Calculated results with some random noise added

Within approximate HSE06, hafnium-site magnesium neighboring hafnium-site indium in m-HfO2 (remark: the host may rearrange around In_Hf–Mg_Hf(+2); the host may rearrange around In_Hf(+1); the host may rearrange around Mg_Hf(+2)) is found to have an E_bind for Fermi level at the host's own trapped hole's level (positive = bound) of 0.86 eV.